Neural-network predictions for real and hypothetical materials:

- cubic CsHgF3(110) covered by orthorhombic CaSc2O4(001): ML-r2SCAN+rVV10 with HSE06 band edges conduction offset (film less substrate) 3.66 eV
- tetragonal InGaAs2(001) [zincblende (100)] covered by tetragonal Nd2O2Te(103): ML-r2SCAN+rVV10 with HSE06 band edges (remark: 4f levels left out) conduction offset (film less substrate) 0.83 eV
- cubic MgS(100) covered by hexagonal InN(10-10): ML-r2SCAN+rVV10 with HSE06 band edges conduction offset (film less substrate) -2.87 eV
- hexagonal CdS(0001)A covered by cubic Ba2MgWO6(111): ML-r2SCAN+rVV10 with HSE06 band edges conduction offset (film less substrate) 1.49 eV
- Pnma Sr3GeO(100) on Fd-3m Ge(100): ML-r2SCAN+rVV10 with HSE06 band edges conduction offset (film less substrate) -0.11 eV
- Pm-3m BaZrO3(110) on Pnna GeAsSe(001): ML-r2SCAN+rVV10 with HSE06 band edges conduction offset (film less substrate) 1.66 eV
- 4H SiC(11-20) covered by cubic CuBr(110): ML-r2SCAN+rVV10 with HSE06 band edges conduction offset (film less substrate) -0.54 eV
- Ca2PdO3(101) (Immm) covered by trigonal CaZn2P2(10-11): ML-r2SCAN+rVV10 with HSE06 band edges conduction offset (film less substrate) 0.86 eV